## MoB(110) with a La(111) overlayer
ML-r²SCAN+rVV10 results
remark: this method failed a lab check
work of separation: 3.12 J/m²